| Compound | Symmetry | Method | Phonon free energy F_ph(298 K) [meV per atom] |
|---|---|---|---|
| Th(CO3)2 | P21/c | ML-r²SCAN | 79 |
| Sc(H2PO4)3 (scandium dihydrogen phosphate) | R3c | ML-r²SCAN | 130 |
| Sr2CoSi2O7 | C2/c | ML-r2SCAN+U | 49 |
| Np2OBr8 | P4 | ML-r2SCAN+U | -59 |
| InGaHgTe4 | F-43m | ML-r²SCAN | -67 |
| Li3Ag3W2O6F6 | R-3 | ML-r²SCAN | 16 |
| NiIrF5 | C2/c | ML-r²SCAN | 20 |
| K3Sr2NpS6 | C2/m | ML-r2SCAN+rVV10 | -24 |
| LiB6C | Amm2 | ML-r²SCAN | 124 |
| RbLiCrO4 | P63 | ML-r²SCAN | 31 |
| Sr3Ac(BO3)3 | R-3 | ML-r²SCAN | 50 |
| Sc7Ge2NO9 | P-62m | ML-r²SCAN | 39 |
| BaCaMgAsP | Cmc21 | ML-r2SCAN+rVV10 | -22 |
| LiSn | Cmcm | ML-r²SCAN | -31 |
| BaAl4As4S | R3m | ML-r²SCAN | -6 |
| YSb3Se6 | P21 | ML-r2SCAN+rVV10 | -51 |
| Zn2AsAuF10 | Pmm2 | ML-r²SCAN | 11 |
| MnAlCdIn3O8 | Cm | ML-r²SCAN | 34 |
| V5Sb4 | I4/m | ML-r²SCAN | -19 |
| FeCoCrO4 | P-1 | ML-r2SCAN+U | 49 |
| MnInCrO4 | Imma | ML-r²SCAN | 42 |
| AlPS4 | I-4 | ML-r²SCAN | 17 |
| KFeSe2 | C2/c | ML-r2SCAN+rVV10 | -41 |
| SrBrN2Cl | P2_1/m | ML-r²SCAN | 3 |